Estimates, from a fitted model

For each compound: ML-estimated shear modulus μ [gigapascals]; ML-estimated bulk modulus [GPa]; ML-estimated thermal conductivity [W/(m K)]; ML-estimated formation enthalpy [eV/atom]
Rh2Au, 76, 220, 58, 0.12
KRuI3Br, 5.7, 13, 0.67, -0.72
Co5Ni3, 82, 190, 136, -0.04
VGa (Pm-3m), 75, 140, 30.7, -0.30
Sr2Br3, 10.2, 25, 1.73, -2.30
TiCuFe, 62, 150, 16.5, -0.18
Mn0.9Cr0.1, 72, 110, 6.9, -0.06
NbFV, 62, 160, 20.0, -1.42